Surrogate-model predictions

BeSe(110) on a LuNiSb(110) substrate; ML-predicted r2SCAN+rVV10; work of separation 0.8 J/m^2